KTaO3/Ba0.5Sr0.5Hf0.25Ti0.75O3 on SrTiO3(001)
functional: an ML model of a dielectric-dependent hybrid with spin–orbit coupling
remark: this method failed a lab check
conduction band step from KTaO3 to Ba0.5Sr0.5Hf0.25Ti0.75O3: 0.02 eV

PbSnO3/NaTaO3 on PbSnO3(001)
functional: an ML model of a dielectric-dependent hybrid with spin–orbit coupling
remark: this method failed a lab check
conduction band step from PbSnO3 to NaTaO3: 0.29 eV

β-Al0.5In0.5GaO3/β-Al1.25Ga0.75O3 on β-Al0.5In0.25Ga1.25O3(−201)
functional: an ML model of a dielectric-dependent hybrid with spin–orbit coupling
remark: this method failed a lab check
conduction band step from β-Al0.5In0.5GaO3 to β-Al1.25Ga0.75O3: 0.85 eV

β-Al0.75Ga1.25O3/β-Al1.5In0.25Ga0.25O3 on β-AlGaO3(−201)
functional: an ML model of a dielectric-dependent hybrid with spin–orbit coupling
remark: this method failed a lab check
conduction band step from β-Al0.75Ga1.25O3 to β-Al1.5In0.25Ga0.25O3: 0.38 eV

Sr0.5Pb0.5SnO3/Ba0.5Ca0.5TiO3 on KTaO3(001)
functional: an ML model of a dielectric-dependent hybrid with spin–orbit coupling
remark: this method failed a lab check
conduction band step from Sr0.5Pb0.5SnO3 to Ba0.5Ca0.5TiO3: -0.43 eV

PbZrO3/SrGeO3 heterojunction, strained to NdScO3 (001)
functional: an ML model of a dielectric-dependent hybrid with spin–orbit coupling
remark: this method failed a lab check
conduction band step from PbZrO3 to SrGeO3: -1.95 eV

SrHfxSn1−xO3 (x = 0.75)/PbTiO3 heterojunction, strained to KTaO3 (001)
functional: an ML model of a dielectric-dependent hybrid with spin–orbit coupling
remark: this method failed a lab check
conduction band step from SrHf0.75Sn0.25O3 to PbTiO3: -2.69 eV

β-(AlxGa1−x)2O3 (x = 0.375)/β-AlxIn1−xGaO3 (x = 0.5) heterojunction, strained to β-Al0.5In0.5GaO3 (−201)
functional: an ML model of a dielectric-dependent hybrid with spin–orbit coupling
remark: this method failed a lab check
conduction band step from β-Al0.75Ga1.25O3 to β-Al0.5In0.5GaO3: -0.30 eV

La0.5Bi0.5Al0.25Sc0.75O3/Ca0.5Pb0.5SnO3 on Ba0.5Pb0.5Hf0.25Ti0.75O3(001)
functional: an ML model of a dielectric-dependent hybrid with spin–orbit coupling
remark: this method failed a lab check
conduction band step from La0.5Bi0.5Al0.25Sc0.75O3 to Ca0.5Pb0.5SnO3: -0.47 eV

NaxAg1−xNbO3 (x = 0.5)/PbSnxTi1−xO3 (x = 0.5) heterojunction, strained to SrTiO3 (001)
functional: an ML model of a dielectric-dependent hybrid with spin–orbit coupling
remark: this method failed a lab check
conduction band step from Na0.5Ag0.5NbO3 to PbSn0.5Ti0.5O3: 0.80 eV

CaZrO3/BaxPb1−xTiO3 (x = 0.5) heterojunction, strained to Ba0.5Pb0.5Hf0.5Ti0.5O3 (001)
functional: an ML model of a dielectric-dependent hybrid with spin–orbit coupling
remark: this method failed a lab check
conduction band step from CaZrO3 to Ba0.5Pb0.5TiO3: -2.29 eV

β-(InxGa1−x)2O3 (x = 0.25)/β-Al1.25In0.25Ga0.5O3 heterojunction, strained to β-AlGaO3 (010)
functional: an ML model of a dielectric-dependent hybrid with spin–orbit coupling
remark: this method failed a lab check
conduction band step from β-In0.5Ga1.5O3 to β-Al1.25In0.25Ga0.5O3: 1.34 eV

PbSnxTi1−xO3 (x = 0.25)/SrSnO3 heterojunction, strained to LaScO3 (001)
functional: an ML model of a dielectric-dependent hybrid with spin–orbit coupling
remark: this method failed a lab check
conduction band step from PbSn0.25Ti0.75O3 to SrSnO3: 0.28 eV

β-In0.25Ga1.75O3/β-AlGaO3 on β-Al0.75In0.25GaO3(010)
functional: an ML model of a dielectric-dependent hybrid with spin–orbit coupling
remark: this method failed a lab check
conduction band step from β-In0.25Ga1.75O3 to β-AlGaO3: 1.33 eV

SrSnO3/CaHfxTi1−xO3 (x = 0.5) heterojunction, strained to AgTaO3 (001)
functional: an ML model of a dielectric-dependent hybrid with spin–orbit coupling
remark: this method failed a lab check
conduction band step from SrSnO3 to CaHf0.5Ti0.5O3: 0.80 eV

β-Ga2O3/β-Al0.75In0.5Ga0.75O3 heterojunction, strained to β-Al0.25Ga1.75O3 (−201)
functional: an ML model of a dielectric-dependent hybrid with spin–orbit coupling
remark: this method failed a lab check
conduction band step from β-Ga2O3 to β-Al0.75In0.5Ga0.75O3: 0.18 eV